Estimated by a model fitted to DFT

indium gallium zinc oxide (InGaZnO<sub>4</sub>) (space group #10), hafnium–fluorine complex (Hf<sub>Ga</sub>–F<sub>i</sub>), alloy in an ordered configuration | ML-predicted hybrid DFT (HSE06) (remark: shallow levels aren't counted) | (2+/+) defect level above the top of the valence band 0.07 eV